# Properties predicted by machine learning for possibly hypothetical materials (not first-principles results)

We ran ML-r2SCAN+rVV10 with HSE06 band edges on P21/m ZrSe3(101) on R-3m RbYS2(10-14) and found that its valence offset (film less substrate) is 0.67 eV.

When Y2Sc2Ti3Se3S9 (space group P3m1) is calculated with ML-r2SCAN+rVV10, the energy of formation is -1.83 eV/atom.

We ran ML-r2SCAN+U, with HSE06's ε∞ on V3Co2O10 (space group Pmn21) and found that its static permittivity is 19.6.

We ran ML-r2SCAN+rVV10 on Ni2Zn2Nb4Y3 (space group Im-3m) and found that its energy of formation is -0.10 eV/atom.

We ran ML-r2SCAN on GaAl2As3 (space group Cc) and found that its mean lattice thermal conductivity with one isotope of each element at 300 K by the Boltzmann equation in r2SCAN is 40 W/(m K).

We ran ML-r2SCAN+rVV10 on C12H22Br2MgN10O6 (space group P-1) and found that its hole mass is 10.3 m_e.

We ran ML-r2SCANh on Ti7Sb4O24 (space group Pmmm) and found that its electronic permittivity is 5.09.

We ran ML-r2SCAN with hybrid band edges on the 4H-SiC–Zr0.6Ca0.4O1.6 interface (remark: a learned potential made the glass; this method failed a lab check) and found that its electron barrier is 0.25 eV.

When Ta8ZrSrSb4 (space group I4/mmm) is calculated with ML-r2SCAN+rVV10, the bulk modulus is 99 GPa.

We ran ML-r2SCAN on the Al2Ca9O12(112) surface (space group C2/m) and found that its surface energy is 1.03 J/m2.

We ran ML-r2SCAN with HSE06's shift on Ga21.8Pb9.2La5.4Al5.4O58.2 glass (remark: a learned potential made the glass; this method failed a lab check) and found that its predicted Tauc gap is 3.60 eV.

We ran ML-r2SCAN on InPb/ZrO2 (remark: a learned potential made the glass) and found that its unrelaxed work of separation is 0.30 J/m².

When amorphous Y42B28Zr20Sc10 oxide is calculated with ML-r2SCAN+rVV10 (remark: a learned potential made the glass), the Young's modulus is 110 GPa.

When VZnGa2 (space group I-4m2) is calculated with ML-r2SCAN, the phonon-limited resistivity at 300 K is 20.8 μΩ cm.

We ran ML-r2SCAN with HSE06 band edges on Si on V's site in Ca2V2O7 (space group C2/m) (in the growth that favours it most) (remark: further charges may be stable) and found that its formation energy with Fermi level in mid gap is 1.01 eV.

We ran ML-r2SCAN on Sr3Pb/HfSiO4 (remark: a learned potential made the glass; this method failed a lab check) and found that its effective work function is 3.59 eV.